Estimates, from a fitted model

ML-estimated elastic constant C11 [GPa]:
In3Pt2 [P-3m1] 180
Te0.35Fe0.65 110
Co0.39Mn0.61 190
GeRu2O4 290
CeRhGe5 170
Au4Ni 200
cobalt(III) oxide 390
TiW2O8 150
cubic Fe0.67Ir0.33 [#225] 230
Rh2SmB2C 280
TaDy3Cl14 39
MgAs2 51
CaNaF3 120
pyrochlore Mn2Gd2O7 320
N2H8PbCl6 22
BeB2O4 390